Estimated by a model fitted to DFT

## tetragonal Sr<sub>3</sub>SiO<sub>5</sub>(101) with a cubic BN(110) overlayer
surrogate r²SCAN+rVV10 results
work per unit area to separate the interface into two free surfaces: 1.51 J/m²

## cubic BP(110) with a tetragonal YSi<sub>2</sub>(103) overlayer
surrogate r²SCAN+rVV10 results
remark: this method failed a lab check: work of separation
work per unit area to separate the interface into two free surfaces: 1.59 J/m²

## cubic Li(100) with a cubic Ni(111) overlayer
surrogate r²SCAN+rVV10 results
work per unit area to separate the interface into two free surfaces: 2.39 J/m²

## tetragonal CuAlS<sub>2</sub>(101) with an orthorhombic SrHfO<sub>3</sub>(001) overlayer
surrogate r²SCAN+rVV10 results
work per unit area to separate the interface into two free surfaces: 1.57 J/m²

## Pm-3m HoMg(100) on Pm-3m CsBr(100)
surrogate r²SCAN+rVV10 results
remark: this method failed a lab check: work of separation
work per unit area to separate the interface into two free surfaces: 0.43 J/m²

## CuZn(110)/NiGe(011)
surrogate r²SCAN+rVV10 results
remark: this method has passed no lab check, and failed one on pairs that react
reversible work per unit area to separate the interface into two free surfaces: 2.34 J/m²

## rhombohedral CuInO<sub>2</sub>(11-20) with a trigonal Li<sub>2</sub>CeP<sub>2</sub>(0001) overlayer
surrogate r²SCAN+rVV10 results
work per unit area to separate the interface into two free surfaces: 1.14 J/m²

## hexagonal WC(10-11) with a hexagonal Ho(10-11) overlayer
surrogate r²SCAN+rVV10 results
work per unit area to separate the interface into two free surfaces: 3.66 J/m²